{"compound": "B1 Ni4 Zr1(10-11) surface", "space_group": "P6/mmm", "method": "ML-DFT (r2SCAN)", "surface energy σ [J/m^2]": 2.37}
{"compound": "Hg3 S2 Te1(001) surface", "space_group": "C2", "method": "ML-r2SCAN+rVV10", "surface energy σ [J/m^2]": 0.31}
{"compound": "Be1 O2 Zn1(110) surface", "space_group": "I-42d", "method": "ML-DFT (r2SCAN)", "surface energy σ [J/m^2]": 1.35}
{"compound": "silicon carbide(11-20) surface", "space_group": "R3m", "method": "ML-DFT (r2SCAN)", "surface energy σ [J/m^2]": 3.09}
{"compound": "Cl24 Cs8 K3 Sb4 Tl1(3-10) surface", "space_group": "P-1", "method": "ML-r2SCAN+rVV10", "surface energy σ [J/m^2]": 0.20}
{"compound": "C1 Ca4 O6(10-11) surface", "space_group": "P-3", "method": "ML-DFT (r2SCAN)", "surface energy σ [J/m^2]": 0.87}
{"compound": "Bi1 Te2(31-2) surface", "space_group": "C2/m", "method": "ML-r2SCAN+rVV10", "surface energy σ [J/m^2]": 0.34}
{"compound": "Ge3P4", "space_group": "I-42m", "system": "(100) surface", "method": "ML-DFT (r2SCAN)", "surface energy σ [J/m^2]": 0.57}
{"compound": "Ag4 In1 Mg3(010) surface", "space_group": "Cmmm", "method": "ML-DFT (r2SCAN)", "surface energy σ [J/m^2]": 0.84}
{"compound": "C1 P2 Te3 Y6(100) surface", "space_group": "C2/m", "method": "ML-DFT (r2SCAN)", "surface energy σ [J/m^2]": 0.63}
{"compound": "Ga3In5O12", "space_group": "Ia-3d", "system": "(110) surface", "method": "ML-DFT (r2SCAN)", "surface energy σ [J/m^2]": 1.38}
{"compound": "Ga6 Pd1 Sr1(112) surface", "space_group": "P4/mmm", "method": "ML-DFT (r2SCAN)", "surface energy σ [J/m^2]": 0.88}